Machine-learning estimates, not calculations

| crystal | theory | remark | result |
|---|---|---|---|
| strontium stannate (101) (Pnma)/barium tungstate (001) (I4_1/a) interface | ML-predicted r2SCAN+rVV10 | - | separation work 0.94 J/m² |
| tantalum diboride (10-11) (P6/mmm)/carbon(0001) (P6_3/mmc) interface | ML-predicted r2SCAN+rVV10 | - | separation work 0.37 J/m² |
| zinc(0001)–B-terminated yttrium diboride (0001) interface | ML-predicted r2SCAN+rVV10 | this method has passed no lab check, and failed one on pairs that react | ideal work of separation (W_sep) 2.75 J/m² |
| R-3m Y2C(0001) on P-62m CaAgAs(10-10) | ML-predicted r2SCAN+rVV10 | this method failed a lab check: work of separation | separation work 2.29 J/m² |